{"formula": "TaAlO4", "sg": "C2/m", "xc": "ML-DFT-r2SCAN", "mean longitudinal optical phonon energy [meV]": 89.9}
{"formula": "CsAsN2", "sg": "Pca21", "xc": "ML-DFT-r2SCAN", "mean longitudinal optical phonon energy [meV]": 41.5}